# Machine-learning estimates for possibly hypothetical materials (not simulated directly)

* BaSc2S4 in P21: ML-r2SCAN meta-GGA estimated band gap 1.86 eV
* Hf3Ti/HfSiO4 stack: ML-r2SCAN meta-GGA (remark: a learned potential made the glass) unrelaxed work of separation 3.20 J/m²